# Approximate values from a learned model for materials that may not exist (not first-principles results)

With ML-r2SCAN with HSE06 band edges, we obtain for P replacing Se in GaZn2CuSe4 (space group I-42m) (in the growth that favours it most) (remark: further charges may be stable) a formation energy for EF in the middle of the band gap of 0.66 eV.

With ML-r2SCAN+rVV10, we obtain for Hf69Se14S17 glass (remark: a learned potential made the glass) a density ρ of 12.04 g/cc.

Calculations on the (112) surface of Si2HfBi (space group I4/mmm) with an ML model of the study of adsorption in HSE06+D4 (starting from r2SCAN's structures) yield a HSE06+D4 adsorption energy of sulfur of -1.76 eV.

With ML-r²SCAN, we obtain for Ge2Mo2N5 (space group R3m) a shear modulus μ of 67 GPa.

With ML-r2SCAN+rVV10 with HSE06 band edges, we obtain for Pmc21 InGaN2(100) [wurtzite (11-20)] on P63/mmc MoTe2(0001) a valence band discontinuity ΔEv (positive if higher in InGaN2) of -0.30 eV.

Calculations on Ta4TiGeIr5Ru (space group Pm-3m) with ML-r²SCAN yield an E_f of -0.55 eV/atom.

Calculations on Mn on Mg's site in BaMg2P2 (space group P-3m1) with ML-r2SCAN+rVV10 with HSE06 band edges (remark: further charges may be stable) yield a (0/1+) charge transition level above the VBM of 0.34 eV.

With ML-r²SCAN, we obtain for a neutral Rh vacancy in In7Rh3 (space group Im-3m) (Rh-rich) an E_form of 1.42 eV.

Calculations on La3Ru2Cu (space group I-4m2) with ML-r²SCAN yield a plasma frequency ωp of 2.57 eV.

With ML-r2SCAN+rVV10, we obtain for the ScPt3(110) [Pm-3m]/Ba2In2O5(100) [Ima2] interface (remark: this method failed a lab check) a separation work of 2.92 J/m2.

Calculations on Co14Fe7Ge9 (space group P4/mmm) with ML-r2SCAN+rVV10 yield an E_f of -0.14 eV/atom.

With ML-r2SCAN+rVV10, we obtain for Zr3PoCl7 (space group P1) an E_f of -1.89 eV/atom.

Calculations on Cu2SnSeS2 (space group Imm2) with ML-r²SCAN yield an E_f of -0.41 eV/atom.

With ML-r2SCAN+rVV10 with HSE06 band edges, we obtain for Amm2 BaTiO3(010) on F-43m BP(110) a valence band discontinuity ΔEv (positive if higher in BaTiO3) of -2.87 eV.

Calculations on the MnTa–HfSiO4 interface with ML-r²SCAN (remark: a learned potential made the glass; this method failed a lab check) yield an effective work function of the metal on the dielectric of 4.19 eV.

With ML-r2SCAN+rVV10, we obtain for a neutral Ti vacancy in titanium diselenide (space group R-3m) (Ti-rich) an E_form of 5.64 eV.

With an ML model of the study of a defect (r2SCAN, against HSE06's band edges), we obtain for H at an interstitial site in Ta3YN6 (space group P2_1/m) (remark: further charges may be stable) a defect formation energy at mid-gap under the most favorable growth conditions of 0.21 eV.

With ML-r2SCAN+rVV10, we obtain for P63/mmc PtSb(10-10) on F-43m GaN(111)A (remark: this method failed a lab check) a separation work of 1.99 J/m2.

With ML-r2SCAN+rVV10, we obtain for the Au(111)/MoTe2 monolayer junction a work of adhesion W_adh for rigid separation of 0.77 J/m2.

With ML-r²SCAN, we obtain for Cd4B6O12S (space group R3c) a κL (avg., isotopically pure, 300 K, r2SCAN-BTE) of 4.7 W/(m·K).

With an ML model of the study of adsorption in HSE06 (starting from r2SCAN's structures), we obtain for the (100) surface of Ca2As2O5 (space group Pnma) an energy of adsorption of CO from the Heyd–Scuseria–Ernzerhof (HSE06) functional of -0.09 eV.

With ML-r²SCAN, we obtain for the Be3La–SiO2 interface (remark: a learned potential made the glass) a work of adhesion Wad for rigid separation of 2.31 J/m2.

With ML-r²SCAN, we obtain for ZrRu on β-Ga2O3(001) an interface energy per unit area of -1.36 J/m2.

With ML-r2SCAN+rVV10, we obtain for Ir2Bi2Se3S3 (space group Pnma) an E_f of -0.43 eV/atom.